| crystal | space group | method | single-crystal elastic constant C13 [GPa] |
|---|---|---|---|
| Ca$_2$Pt$_7$GaSn$_3$ | I-4m2, No. 119 | ML-DFT (r2SCAN) | 107 |
| Ti$_2$Co$_2$Pd | P4/mbm, No. 127 | ML-DFT (r2SCAN) | 119 |
| Sr$_2$Pt$_4$InAs$_3$ | P-4m2, No. 115 | ML-DFT (r2SCAN) | 98 |
| BaTeRhO$_6$ | P-31c, No. 163 | ML-DFT (r2SCAN) | 56 |
| TiNbRhAg | P4mm | ML-DFT (r2SCAN) | 132 |
| Rb$_2$Tl$_2$SnCl$_6$ | C2/m, No. 12 | ML-r2SCAN+rVV10 | 13 |
| HfTa2Mo3Pt2Au4 | P4/mmm | ML-DFT (r2SCAN) | 164 |
| Sc$_4$Ag$_5$Pd$_2$ | P2/m, No. 10 | ML-DFT (r2SCAN) | 67 |
| ordered K$_{0.5}$Na$_{0.5}$WO$_3$ | P4/mmm, No. 123 | ML-DFT (r2SCAN) | 90 |
| Sr2O2F3 | C2/c | ML-DFT (r2SCAN) | 39 |
| IrRh$_4$Ga$_3$ | R-3m, No. 166 | ML-DFT (r2SCAN) | 159 |
| WPd | P4/nmm, No. 129 | ML-DFT (r2SCAN) | 189 |
| Pr$_2$In$_3$Bi$_4$ | Pmma, No. 51 | ML-r2SCAN+rVV10 | 36 |
| NiIrZn$_2$ | P4/mmm, No. 123 | ML-DFT (r2SCAN) | 176 |
| Li2CoGeO4 | Cmcm | ML-r2SCAN+U | 65 |
| La$_2$Ag$_3$AuZn$_4$ | P-4m2, No. 115 | ML-DFT (r2SCAN) | 76 |
| HfHSBr | R3m | ML-r2SCAN+rVV10 | 16 |
| TiMn$_6$Ge$_6$ | P6/mmm, No. 191 | ML-DFT (r2SCAN) | 59 |
| Ni$_6$GaGe | P4/mmm, No. 123 | ML-DFT (r2SCAN) | 171 |
| GdCoIrSi$_2$ | I-4m2, No. 119 | ML-DFT (r2SCAN) | 106 |
| Ge$_7$Mg$_5$ | Cm, No. 8 | ML-DFT (r2SCAN) | 35 |
| LiUO$_2$(AsO$_4$) | P-1, No. 2 | ML-DFT (r2SCAN) | 30 |
| Sr$_2$NbAlPdAu | Pmmm, No. 47 | ML-DFT (r2SCAN) | 35 |
| Mg2Fe3Al | P63/mmc | ML-DFT (r2SCAN) | 40 |
| LaYSnS | R3m, No. 160 | ML-r2SCAN+rVV10 | 49 |
| Mn2RuTa9 | P4/mmm | ML-DFT (r2SCAN) | 156 |
| Y$_2$Co | I4/mcm, No. 140 | ML-DFT (r2SCAN) | 41 |
| Ti2Mn2Si2C | I4/mmm | ML-DFT (r2SCAN) | 67 |
| AgAuI$_4$ | C2/c, No. 15 | ML-r2SCAN+rVV10 | 13 |
| GeFePt | Imma, No. 74 | ML-DFT (r2SCAN) | 126 |
| Ba2SrBO | P4/mmm | ML-r2SCAN+rVV10 | 19 |
| Y6CSe2 | P21/c | ML-DFT (r2SCAN) | 38 |